Neural-network predictions (not calculations)

Calculations on Bi vacancy diffusion in Bi6P5 (space group Ibam) (path: the easiest) with ML-r2SCAN on a learned potential's paths yield a migration barrier of 0.86 eV.
Calculations on C migration by the vacancy mechanism in ReC (space group Fm-3m) (path: the easiest) with ML-r2SCAN on a learned potential's paths yield a migration barrier of 2.93 eV.
With ML-r2SCAN on a learned potential's paths, we obtain for migration of the Zn interstitial in ZnF2 (space group P42/mnm) (ion charge: 2, path: the easiest) a migration barrier of 0.42 eV.
With ML-r2SCAN on a learned potential's paths, we obtain for Sr vacancy diffusion in Sr5InGe2 (space group I4/mcm) (path: the easiest) a migration barrier of 0.53 eV.
Calculations on Ca vacancy diffusion in SrCa5MoO12 (space group Pm) (ion charge: 2, path: the easiest) with ML-HSE06 on a learned potential's paths yield a migration barrier of 1.10 eV.
With ML-r2SCAN on a learned potential's paths, we obtain for Cu migration by the vacancy mechanism in Co2Cu9Bi (space group Pm-3m) (charge: 1, path: the easiest) a migration barrier of 0.63 eV.
With ML-HSE06 on a learned potential's paths, we obtain for migration of the Cu interstitial in CuVSi2O6 (space group C2/c) (ion charge: 1, path: the easiest) a migration barrier of 0.39 eV.
Calculations on N vacancy diffusion in ordered Zr0.75Ti0.25N (space group Pm-3m) (path: the easiest) with ML-r2SCAN on a learned potential's paths yield a migration barrier of 2.67 eV.
With ML-HSE06 on a learned potential's paths, we obtain for Ba vacancy diffusion in BaV2O4 (space group I41/a) (ion charge: 2, path: the easiest) a migration barrier of 1.13 eV.
Calculations on Ba vacancy diffusion in BaMn2O(AsO4)2 (space group C2) (ion charge: 2, path: the easiest) with ML-r2SCAN+U on a learned potential's paths yield a migration barrier of 1.94 eV.
With ML-r2SCAN+rVV10 on a learned potential's paths, we obtain for migration of the Ge interstitial in GaGeTe3 (space group Cmc21) (path: the easiest) a migration barrier of 0.50 eV.
With ML-HSE06 on a learned potential's paths, we obtain for O vacancy diffusion in Fe2MoO6 (space group R3m) (ion charge: -2, path: the easiest) a migration barrier of 0.84 eV.
With ML-r2SCAN on a learned potential's paths, we obtain for migration of the Mo interstitial in Mo3Al (space group Pm-3n) (path: the easiest) a migration barrier of 0.44 eV.
With ML-r2SCAN on a learned potential's paths, we obtain for O vacancy diffusion in Rb2UTlBO6 (space group C2) (ion charge: -2, path: the easiest) a migration barrier of 0.61 eV.
Calculations on migration of the Nb interstitial in AgTh2Nb3O12 (space group C2/c) (ion charge: 1, path: the easiest) with ML-r2SCAN on a learned potential's paths yield a migration barrier of 1.66 eV.
Calculations on Ru migration by the vacancy mechanism in La2MgRu (space group Cmcm) (path: the easiest) with ML-r2SCAN on a learned potential's paths yield a migration barrier of 1.23 eV.